Machine-learning estimates for known or invented materials.

ML-r²SCAN+U run on K6YCuS8 (space group Fmm2, No. 42) finished: phonon free energy Fph(100 K) = 25 meV atom⁻¹
ML-r2SCAN run on BaAc3 (space group C2/m, No. 12) finished: imaginary dielectric function ε2 (interband only) at 2 eV = 17
ML-r²SCAN+rVV10 run on C5H13Si3O5 (space group C2) finished: universal elastic anisotropy (AU) = 1.9
ML-HSE06 run on Rb8PbCr6O24 (space group C2/m, No. 12), (110)-oriented surface, from the bulk band edges finished: electron affinity (EA) = 3.8 eV